According to ML-DFT (r2SCAN), VZn20Mo3 (#82) has a product of resistivity and electron mean free path along the most favourable axis of 24.1 ×10⁻¹⁶ Ω m².
At the ML-DFT (r2SCAN) level, PSN (#24) shows a phonon contribution to the Helmholtz free energy (T = 50 K) of 89.6 meV per atom.